Q: What does ML-r²SCAN+rVV10 give for 1L germanium monosulfide in contact with tin(100)?
A: The unrelaxed interfacial cleavage energy is 0.47 J m⁻².

Q: What does ML-r²SCAN+rVV10 give for 1L gallium telluride in contact with bismuth(01-12)?
A: The unrelaxed interfacial cleavage energy is 0.28 J m⁻².

Q: What does ML-r²SCAN+rVV10 give for 1L tin monoxide in contact with iridium(111)?
A: The unrelaxed interfacial cleavage energy is 2.23 J m⁻².

Q: What does ML-r²SCAN+rVV10 give for 1L palladium disulfide in contact with zirconium silicon selenide?
A: The unrelaxed interfacial cleavage energy is 0.28 J m⁻².

Q: What does ML-r²SCAN+rVV10 give for 1L WSSe (S side down) in contact with Ti<sub>2</sub>CCl<sub>2</sub>?
A: The unrelaxed interfacial cleavage energy is 0.29 J m⁻².

Q: What does ML-r²SCAN+rVV10 give for monolayer SnSe on CoSi2(110)?
A: The unrelaxed interfacial cleavage energy is 1.60 J m⁻².

Task: estimate the ML-r²SCAN+rVV10 result for monolayer BiOBr on RuO2(110).
Answer: unrelaxed interfacial cleavage energy 0.40 J m⁻²

Q: What does ML-r²SCAN+rVV10 give for 1L bismuth oxychloride in contact with tantalum diselenide?
A: The unrelaxed interfacial cleavage energy is 0.22 J m⁻².

Task: estimate the ML-r²SCAN+rVV10 result for 1L zirconium diselenide in contact with iridium(111).
Answer: unrelaxed interfacial cleavage energy 1.40 J m⁻²

Task: estimate the ML-r²SCAN+rVV10 result for monolayer Bi2Te3 on Mo(100).
Answer: unrelaxed interfacial cleavage energy 3.90 J m⁻²

Q: What does ML-r²SCAN+rVV10 give for monolayer PbI2 on Pd(110)?
A: The unrelaxed interfacial cleavage energy is 1.54 J m⁻².

Q: What does ML-r²SCAN+rVV10 give for monolayer GeSe on Ca2N?
A: The unrelaxed interfacial cleavage energy is 2.25 J m⁻².

Task: estimate the ML-r²SCAN+rVV10 result for 1L zirconium trisulfide in contact with tungsten(110).
Answer: unrelaxed interfacial cleavage energy 4.91 J m⁻²

Task: estimate the ML-r²SCAN+rVV10 result for 1L antimony telluride in contact with nickel(100).
Answer: unrelaxed interfacial cleavage energy 2.68 J m⁻²

Task: estimate the ML-r²SCAN+rVV10 result for 1L zirconium nitride chloride in contact with rhodium(110).
Answer: unrelaxed interfacial cleavage energy 0.72 J m⁻²

Task: estimate the ML-r²SCAN+rVV10 result for monolayer BiOCl on Ti3C2Cl2.
Answer: unrelaxed interfacial cleavage energy 0.21 J m⁻²

Task: estimate the ML-r²SCAN+rVV10 result for 1L MoSSe (S side down) in contact with hafnium nitride (100).
Answer: unrelaxed interfacial cleavage energy 1.66 J m⁻²

Q: What does ML-r²SCAN+rVV10 give for monolayer SnS on TaS2?
A: The unrelaxed interfacial cleavage energy is 0.44 J m⁻².

Q: What does ML-r²SCAN+rVV10 give for 1L bismuth oxybromide in contact with tin(101)?
A: The unrelaxed interfacial cleavage energy is 0.26 J m⁻².

Q: What does ML-r²SCAN+rVV10 give for 1L zirconium nitride chloride in contact with nickel disilicide (110)?
A: The unrelaxed interfacial cleavage energy is 0.28 J m⁻².

Q: What does ML-r²SCAN+rVV10 give for monolayer PtSe2 on Nb2CS2?
A: The unrelaxed interfacial cleavage energy is 0.31 J m⁻².

Task: estimate the ML-r²SCAN+rVV10 result for 1L zirconium nitride chloride in contact with palladium(100).
Answer: unrelaxed interfacial cleavage energy 0.57 J m⁻²

Task: estimate the ML-r²SCAN+rVV10 result for 1L MoSSe (S side down) in contact with zirconium(0001).
Answer: unrelaxed interfacial cleavage energy 3.19 J m⁻²

Q: What does ML-r²SCAN+rVV10 give for 1L α-In<sub>2</sub>Se<sub>3</sub> (tetrahedral indium down) in contact with rhodium ditelluride?
A: The unrelaxed interfacial cleavage energy is 0.28 J m⁻².

Q: What does ML-r²SCAN+rVV10 give for 1L zirconium diselenide in contact with iron(110)?
A: The unrelaxed interfacial cleavage energy is 1.62 J m⁻².

Task: estimate the ML-r²SCAN+rVV10 result for monolayer GaTe on Cd(0001).
Answer: unrelaxed interfacial cleavage energy 0.35 J m⁻²

Q: What does ML-r²SCAN+rVV10 give for monolayer MoSe2 on TiTe2?
A: The unrelaxed interfacial cleavage energy is 0.28 J m⁻².

Q: What does ML-r²SCAN+rVV10 give for 1L bismuth oxybromide in contact with vanadium disulfide?
A: The unrelaxed interfacial cleavage energy is 0.25 J m⁻².

Task: estimate the ML-r²SCAN+rVV10 result for 1L bismuth telluride in contact with iron(110).
Answer: unrelaxed interfacial cleavage energy 2.30 J m⁻²

Q: What does ML-r²SCAN+rVV10 give for 1L molybdenum diselenide in contact with silver(100)?
A: The unrelaxed interfacial cleavage energy is 0.75 J m⁻².

Task: estimate the ML-r²SCAN+rVV10 result for monolayer ZrS3 on Tl(10-10).
Answer: unrelaxed interfacial cleavage energy 0.43 J m⁻²

Task: estimate the ML-r²SCAN+rVV10 result for 1L platinum ditelluride in contact with ruthenium(11-20).
Answer: unrelaxed interfacial cleavage energy 3.17 J m⁻²